| compound | space group | theory | lowest bulk plasmon energy [eV] |
|---|---|---|---|
| Ti5CoRh4 intermetallic | P4/mmm | ML-DFT-r2SCAN | 12 |
| SAuSi3 | I4mm | ML-DFT-r2SCAN | 18 |
| MnNi23Sn8 intermetallic | Amm2 | ML-DFT-r2SCAN | 16 |
| Ti2AlSi3 (titanium aluminum silicide) | Pm | ML-DFT-r2SCAN | 19 |
| Co9IrZn2 | P4/mmm | ML-DFT-r2SCAN | 16 |
| BaSrSn2Sb2As2 | I4/mmm | ML-DFT-r2SCAN | 13 |
| Y4AlTl3Ni2Bi3Rh | P-4m2 | ML-r2SCAN+rVV10 | 13 |
| Ca4GaIn7 intermetallic | P-3m1 | ML-DFT-r2SCAN | 12 |
| Co2Rh2Pt | C2/m | ML-DFT-r2SCAN | 16 |
| LaRh5As2 (lanthanum rhodium arsenide) | Immm | ML-DFT-r2SCAN | 16 |
| Ca3Y2Cu7 intermetallic | R-3m | ML-DFT-r2SCAN | 11 |
| ErScZnGa intermetallic | F-43m | ML-DFT-r2SCAN | 14 |
| SrAuPt intermetallic | P2_13 | ML-DFT-r2SCAN | 9 |
| La3In2Ga4Ag2Pd4 | P3m1 | ML-DFT-r2SCAN | 12 |
| La2ZnAu intermetallic | Pmc2_1 | ML-DFT-r2SCAN | 11 |
| Sr9Mg3In4Si2 | P3 | ML-DFT-r2SCAN | 10 |
| Sc7Ta28FeRh35W | P2_1 | ML-DFT-r2SCAN | 14 |
| LaNi2Al4Ga intermetallic | P4/nmm | ML-DFT-r2SCAN | 15 |
| ZrMn2Al4 intermetallic | I4/mmm | ML-DFT-r2SCAN | 17 |
| CaRuRhSi2 (calcium ruthenium rhodium silicide) | I-4m2 | ML-DFT-r2SCAN | 17 |
| MgLa3Pd12 intermetallic | P4/mmm | ML-DFT-r2SCAN | 9 |
| Sr2Zn3AlIn4 | P-4m2 | ML-DFT-r2SCAN | 11 |
| Ba2Ag3Ga4In intermetallic | Cmmm | ML-DFT-r2SCAN | 11 |
| Sr2CuAsP | P-6m2 | ML-r2SCAN+rVV10 | 3 |
| ZnCaFe2Ge2 (zinc calcium iron germanide) | P4mm | ML-r2SCAN+rVV10 | 15 |
| TiRhPtZn intermetallic | F-43m | ML-DFT-r2SCAN | 14 |
| Sc4Mo3Ga16 | Cm | ML-DFT-r2SCAN | 16 |
| Mg4Ag2ZnGa2 intermetallic | P-1 | ML-DFT-r2SCAN | 12 |
| Sc2Ga3Sn2Ir2 intermetallic | P-3m1 | ML-DFT-r2SCAN | 15 |
| Sr4Ca7ZnPd2Au5 | P-62m | ML-DFT-r2SCAN | 8 |
| HgGeBi | I41/amd | ML-DFT-r2SCAN | 12 |
| MgPt7Al2Si2 | I4/mmm | ML-DFT-r2SCAN | 18 |